Surrogate-model predictions

Task: estimate the surrogate r²SCAN+rVV10 result for K(110) on SiO2(110) (rutile structure) (remark: this method failed a lab check: a work of adhesion's change between two substrates).
Answer: work of separation 0.89 J/m^2

Q: What does surrogate r²SCAN+rVV10 give for IrGe (001) covered by Pd3Te2 (010)?
A: The work of separation is 2.2 J/m^2.

Q: What does surrogate r²SCAN+rVV10 give for Au(001) on Sn-ended Ti2SnC(0001) (211 MAX structure) (remark: this method has passed no lab check, and failed one on pairs that react)?
A: The work of separation is 2.13 J/m^2.

Q: What does surrogate r²SCAN+rVV10 give for BaPbO3 (100) covered by KSmS2 (10-14)?
A: The work of separation is 1.03 J/m^2.

Task: estimate the surrogate r²SCAN+rVV10 result for tetragonal GeO2 (110) covered by PtSb (10-10) (remark: this method failed a lab check: work of separation).
Answer: work of separation 0.52 J/m^2

Task: estimate the surrogate r²SCAN+rVV10 result for BaMg2As2 (10-11) covered by SrMg2N2 (10-11).
Answer: work of separation 0.91 J/m^2

Q: What does surrogate r²SCAN+rVV10 give for WB2 (0001) covered by LaB6 (111)?
A: The work of separation is 3.94 J/m^2.

Q: What does surrogate r²SCAN+rVV10 give for I4/mmm NbPd3(112) on P63/mmc Ru(0001)?
A: The work of separation is 5.13 J/m^2.

Q: What does surrogate r²SCAN+rVV10 give for YRh2 (111) covered by LaNi2 (111)?
A: The work of separation is 3.94 J/m^2.

Task: estimate the surrogate r²SCAN+rVV10 result for P63/mmc Zr(10-11) on P4/mmm TiAl(101).
Answer: work of separation 3.48 J/m^2

Task: estimate the surrogate r²SCAN+rVV10 result for KMgH3 (110) covered by PtSn2 (110) (remark: this method failed a lab check: work of separation).
Answer: work of separation 0.73 J/m^2

Task: estimate the surrogate r²SCAN+rVV10 result for HgCdTe2 (112) [zincblende (110)] covered by Li2AgSb (110).
Answer: work of separation 1.05 J/m^2